Machine-learning estimates, not calculations

With estimated r2SCAN, we obtain for I(i), q = -1 in LaAlO3 (rhombohedral) a migration barrier of 1.33 eV.

Calculations on substitutional Te on the O site directly beside a single W atom replacing Al in sapphire (Al2O3) with ML-HSE06 yield a charge-conserving binding energy for Te_O(0) + W_Al(-1) → Te_O–W_Al(-1) of 1.11 eV.

Calculations on silicon at a cerium site paired with an extra, interstitial nickel atom in ceria (CeO2) (Fm-3m) with ML-HSE06 yield a fixed-charge binding energy (q = +4) of 1.38 eV.

With ML-predicted r2SCAN, we obtain for C migration by the vacancy mechanism in ZrO2 (P21/c) (monoclinic, on O's site, paired with a vacancy of O, charge -2) a hopping barrier for long-range diffusion of 2.93 eV.

Calculations on migration of interstitial Re in BeO (P63mc) (wurtzite, charge +3) with estimated HSE06 yield a migration enthalpy of 2.43 eV.

Calculations on the nearest-neighbour pair of B occupying one Si site and an extra Si atom between lattice sites in α-quartz SiO2 with surrogate HSE06 yield an energy lowering upon pairing, B_Si(-1) + Si_i(-1) → B_Si–Si_i(-2) of -0.16 eV.

Calculations on phosphorus substituting for tungsten paired with a nitrogen interstitial in bulk 2H-WS2 with ML-predicted HSE06 yield a defect-pair binding energy for P_W(-1) + N_i(0) → P_W–N_i(-1) of 0.53 eV.

Calculations on Sc at a Si site paired with interstitial H in diamond cubic Si (Fd-3m) with estimated HSE06 yield a binding energy with pair and constituents neutral of 1.98 eV.

Calculations on the Al interstitial, q = +3 in SiGe (ordered zinc-blende) with ML-estimated r2SCAN yield a migration energy of 1.08 eV.

With ML-predicted HSE06, we obtain for the nearest-neighbour configuration of As substituting for N and the Cu_B substitutional defect in bulk hexagonal BN (remark: shallow levels aren't counted) a +1/0 ionization level above the VBM of 1.58 eV.

Calculations on carbon at a sulfur site paired with a zirconium atom occupying a molybdenum site in molybdenite (MoS2) (P63/mmc) with estimated HSE06 yield a binding energy (positive if they attract) (C_S(0) + Zr_Mo(-2) → C_S–Zr_Mo(-2)) of 0.03 eV.

Calculations on one Ag atom in place of a host Al atom next to Lu occupying one Al site in wurtzite AlN with ML-estimated HSE06 yield a binding energy, neutral complex from neutral partners of 0.21 eV.

Calculations on substitutional S on the O sublattice paired with interstitial F in hexagonal La2O3 (P-3m1) with surrogate HSE06 yield a defect-pair binding energy for S_O(0) + F_i(-1) → S_O–F_i(-1) of 0.43 eV.

Calculations on Au substituting for C and H occupying one Si site on neighbouring sites in 4H-SiC (P63mc) with ML-HSE06 yield a complex binding energy for total charge +1 of 4.02 eV.

With surrogate HSE06, we obtain for a single Lu atom replacing Hf and a single N interstitial on neighbouring sites in monoclinic HfO2 (remark: shallow levels aren't counted) a ε(+1/0) − E_V of 2.24 eV.

Calculations on the Mn-on-Ga substitution paired with one Na atom in place of a host Ga atom at nearest-neighbour distance in wurtzite GaN with ML-HSE06 (remark: shallow levels aren't counted) yield a distance of the +1/0 level below the conduction band of 2.82 eV.